Machine-learning estimates, not calculations

Compound & Theory & Remark & Ideal work of separation [J/m^2] \\
\hline
Y(0001) on top of ZrO₂(210) (polar orthorhombic hafnia structure) & ML-estimated r2SCAN+rVV10 & this method failed a lab check: a work of adhesion's change between two substrates & 2.29 \\
Pm-3m YB6(111) on Im-3m Li(110) & ML-estimated r2SCAN+rVV10 & - & 1.35 \\
P21/m Pt6Si5(001) on Pmn21 Cu3AsS4(010) & ML-estimated r2SCAN+rVV10 & this method failed a lab check: work of separation & 1.66 \\
Zr₂Ni(101) on ZrNi₃(101̄0) & ML-estimated r2SCAN+rVV10 & - & 4.12 \\
Nb₃Au(110) on tetragonal HfO₂(100) & ML-estimated r2SCAN+rVV10 & this method failed a lab check: work of separation & 2.73 \\
P-3m1 TiSe2(0001) on Pm-3m Sc3InN(111) & ML-estimated r2SCAN+rVV10 & - & 2.07 \\
Ge(100) on SrP(101̄0) & ML-estimated r2SCAN+rVV10 & - & 1.62 \\
Fm-3m BaSe(100) on R3m GeTe(11-20) & ML-estimated r2SCAN+rVV10 & - & 0.42 \\
Fd-3m YRh2(111) on P63/mmc ZrNi3(0001) & ML-estimated r2SCAN+rVV10 & - & 3.92 \\
HoS(100) on SrTl(110) & ML-estimated r2SCAN+rVV10 & - & 1.06 \\
Hf₃Ge₂(110) on Tc(101̄1) & ML-estimated r2SCAN+rVV10 & - & 5.05 \\
CrO₂(110) on Ti₂O(101̄0) & ML-estimated r2SCAN+rVV10 & - & 5.29 \\
Zr₃AlN(021) on TaTe₄(100) & ML-estimated r2SCAN+rVV10 & - & 2 \\
TiAl(001) on Rh(110) & ML-estimated r2SCAN+rVV10 & - & 5.94 \\
Pm-3m NbO(100) on Fd-3m YPt2(100) & ML-estimated r2SCAN+rVV10 & - & 3.45 \\
Pm-3m RuAl(100) on R-3m MgAl2Se4(0001) & ML-estimated r2SCAN+rVV10 & this method failed a lab check: work of separation & 1.63 \\